Values estimated by a neural network for real and hypothetical materials (not calculations).

When Mn3V4Cu3Ge2O21 (space group P2) is calculated with ML-r²SCAN+U and HSE06, the total intensity of the IR-active modes is 30441 km/mol.
When Cu3GeTa2NbO11 (space group C2221) is calculated with ML-r²SCAN+U and PBEsol+U, the total intensity of the IR-active modes is 24284 km/mol.
When Al(SeO4)F (space group C2/c) is calculated with ML-r²SCAN, the total intensity of the IR-active modes is 3826 km/mol.
We ran ML-r²SCAN on MoTaAgO6 (space group R3) and found that its total intensity of the IR-active modes is 17670 km/mol.
We ran ML-r²SCAN on Hf2La2O5S2 (space group I4/mmm) and found that its total intensity of the IR-active modes is 11644 km/mol.
When Rh3VNb2O12 (space group Pnc2) is calculated with ML-r²SCAN, the total intensity of the IR-active modes is 30246 km/mol.
We ran ML-r²SCAN+rVV10 and r²SCAN on Y4As2Se3 (space group Immm) and found that its total intensity of the IR-active modes is 3849 km/mol.
When Ruddlesden–Popper Ti2Dy2O5S2 is calculated with ML-r²SCAN, the total intensity of the IR-active modes is 18600 km/mol.
When MgSc2S4 (space group Fd-3m) is calculated with ML-r²SCAN, the total intensity of the IR-active modes is 4572 km/mol.
We ran ML-r²SCAN and HSE06 on Ga4ZnO7 (space group Cmcm) and found that its total intensity of the IR-active modes is 6206 km/mol.
We ran ML-r²SCAN on Mo2Rb2O7 (space group P-1) and found that its total intensity of the IR-active modes is 6712 km/mol.
We ran ML-r²SCAN on PmNdF6 (space group P321) and found that its total intensity of the IR-active modes is 2408 km/mol.